crystal, space group, system, theory, energy of formation [eV]
Ga2PO6, "P-31m, No. 162", "neutral missing O atom, oxygen-rich environment", ML-DFT (r2SCAN), -0.2
Ta4SiO3, "P63/mmc, No. 194", "neutral missing O atom, oxygen-rich environment", ML-DFT (r2SCAN), 4.1
Sn5O2, C2/c, "neutral Sn vacancy, Sn-rich", ML-DFT (r2SCAN), 0.7
intermetallic Ni5Ga3, "I4/mcm, No. 140", "neutral missing Ni atom, nickel-rich environment", ML-DFT (r2SCAN), 0.6